ML estimates (not simulated directly).

formula & symmetry & method & remark & result \\
\hline
zirconium niobium magnesium boride ZrNbMgB₃ & No. 132 & ML-r2SCAN & - & bulk resistivity at room temperature 18.2 micro-ohm cm \\
In₀.₃₇₅Ga₀.₆₂₅As₀.₈₁₂₅Sb₀.₁₈₇₅/ZnS₀.₆₈₇₅Te₀.₃₁₂₅ heterojunction on AlAs₀.₈₁₂₅Sb₀.₁₈₇₅(001) & - & ML-HSE06+SOC & this method failed a lab check & valence band discontinuity ΔEv (positive if higher in In₀.₃₇₅Ga₀.₆₂₅As₀.₈₁₂₅Sb₀.₁₈₇₅) 0.80 eV \\